Machine-learning estimates for possibly hypothetical materials (not calculations)

PbZrO3 (lead zirconium oxide) (space group P3m1, trigonal); ML-r2SCAN+rVV10; rigidity modulus: 53 GPa
NbPO5 (niobium oxide phosphate) (space group P212121, orthorhombic); ML-r2SCAN+rVV10; rigidity modulus: 49 GPa
MnNi6SnHg4 (space group Fmm2, orthorhombic); ML-DFT (r2SCAN); rigidity modulus: 32 GPa
TeWO6 (space group P-62m, hexagonal); ML-r2SCAN+rVV10; rigidity modulus: 101 GPa
La12Ni6Sn4Ge3Bi (space group P4/nmm, tetragonal); ML-DFT (r2SCAN); rigidity modulus: 29 GPa
YBO3 (yttrium orthoborate) (space group Pc, monoclinic); ML-DFT (r2SCAN); rigidity modulus: 59 GPa
Be2SiON2 (space group C2, monoclinic); ML-DFT (r2SCAN); rigidity modulus: 178 GPa
Sr2ZnSbN (space group P21/m); ML-r2SCAN+rVV10; rigidity modulus: 32 GPa
La3Ga4In4 (space group Immm); ML-DFT (r2SCAN); rigidity modulus: 37 GPa
BiIrS (space group P21/c, monoclinic); ML-DFT (r2SCAN); rigidity modulus: 77 GPa
Ca8NiCu2 (space group C2/m); ML-r2SCAN+rVV10; rigidity modulus: 11 GPa
Lu2MgRuO6 (space group P21/c, monoclinic); ML-DFT (r2SCAN); rigidity modulus: 81 GPa